* SePdSnBi (Cmcm): ML-r2SCAN+rVV10 (remark: probably metallic, and in good metals electrons carry most of the heat) minimum lattice thermal conductivity 0.430 W/(m K)
* Rh6PtAg5La12 (Pmm2): ML-DFT (r2SCAN) (remark: probably metallic, and in good metals electrons carry most of the heat) minimum lattice thermal conductivity 0.383 W/(m K)
* Al2Pd3Ti (P-3m1): ML-DFT (r2SCAN) (remark: probably metallic, and in good metals electrons carry most of the heat) minimum lattice thermal conductivity 0.92 W/(m K)
* BaTi3Zn2Sb6W (C2): ML-DFT (r2SCAN) (remark: probably metallic, and in good metals electrons carry most of the heat) minimum lattice thermal conductivity 0.570 W/(m K)
* UCuO4 (P21/c): ML-DFT (r2SCAN) minimum lattice thermal conductivity 0.99 W/(m K)
* MnYbTe2 (I4/mmm): ML-r2SCAN+rVV10 (remark: probably metallic, and in good metals electrons carry most of the heat) minimum lattice thermal conductivity 0.418 W/(m K)
* Ga4Cu4Sr3 (Immm): ML-DFT (r2SCAN) (remark: probably metallic, and in good metals electrons carry most of the heat) minimum lattice thermal conductivity 0.565 W/(m K)
* NiMo3 (P2/m): ML-DFT (r2SCAN) (remark: probably metallic, and in good metals electrons carry most of the heat) minimum lattice thermal conductivity 1.22 W/(m K)
* BiPt2In8 (Imm2): ML-DFT (r2SCAN) (remark: probably metallic, and in good metals electrons carry most of the heat) minimum lattice thermal conductivity 0.397 W/(m K)
* RhNi8Te8 (Fm-3m): ML-DFT (r2SCAN) (remark: probably metallic, and in good metals electrons carry most of the heat) minimum lattice thermal conductivity 0.654 W/(m K)
* Se5H11CuNO7S (P21): ML-r2SCAN+rVV10 minimum lattice thermal conductivity 0.729 W/(m K)
* HfCaAsN (R3m): ML-DFT (r2SCAN) (remark: probably metallic, and in good metals electrons carry most of the heat) minimum lattice thermal conductivity 0.96 W/(m K)